At the ML-r²SCAN+rVV10 with HSE06 band edges level, N replacing P in Al$_{3}$AsP$_{2}$ [#9] (at the chemical potential limit most favorable to the defect) (remark: further charges may be stable) shows a defect formation enthalpy with the Fermi energy at midgap of 1.43 eV.

According to ML-r²SCAN+D3, amorphous Sb22Ge29Te49 (remark: a learned potential made the glass) has an energy of formation of 0.04 eV atom⁻¹.

According to ML-r²SCAN, MoWMg$_{2}$N$_{4}$ [#187] has a m$_{h}$* of 0.52 m_0.

At the ML-r²SCAN level, Ru$_{2}$FePa(001) [#139] shows a surface energy per unit area of 1.74 J/m2.

According to ML-r²SCAN, Hg$_{2}$AgYF$_{8}$ [#97] has a G-modulus of 21.4 GPa.

According to ML-r²SCAN, a dilute Ti solute in In [I4/mmm] has a ΔH$_{sol}$ (elemental solute reference) of 0.28 eV.

At the ML-r²SCAN level, Ni$_{2}$Sc$_{5}$Te [#140] shows a plasma frequency of 1.89 eV.

According to ML-r²SCAN+rVV10, a cubic lithium antimonide (100)/rhombohedral magnesium titanate (0001) junction, lattice match 2 (remark: this method failed a lab check) has a separation work of 1.58 J/m2.